Estimated by a model fitted to DFT

| Crystal | Method | Remark | Result |
|---|---|---|---|
| TaAs(103) (I41md)/NbAs(001) (I41md) | ML-predicted r2SCAN+rVV10 | - | work of interfacial separation 3.57 J/m² |
| Ta(110) coating on CaWO4(001) | ML-predicted r2SCAN+rVV10 | this method failed a lab check: a work of adhesion's change between two substrates | work of separation (WoS) 1.68 J/m² |
| YGe(111) (Cmcm)/TiN(100) (Fm-3m) | ML-predicted r2SCAN+rVV10 | - | work of interfacial separation 1.13 J/m² |
| P21212 Pd7Se4(110) on Pna21 ZnGeN2(100) | ML-predicted r2SCAN+rVV10 | this method failed a lab check: work of separation | work of interfacial separation 1.72 J/m² |